Machine-learning estimates, not calculations

ML-estimated r2SCAN+rVV10 predicts that Fm-3m Ir (100)/Pnnm In4Se3 (010) (remark: this method failed a lab check: work of separation) has an ideal work of separation of 1.56 J/m2.
ML-estimated r2SCAN+rVV10 gives P42/mmc PtS (101)/Fm-3m MnS (100) an ideal work of separation of 1.13 J/m2.
ML-estimated r2SCAN+rVV10 gives P63/mmc AlTi4N3 (0001)/R-3c Ni3C (01-12) an ideal work of separation of 5.22 J/m2.
ML-estimated r2SCAN+rVV10 predicts that F-43m YNiSb (110)/F-43m ScAuSn (100) has an ideal work of separation of 1.95 J/m2.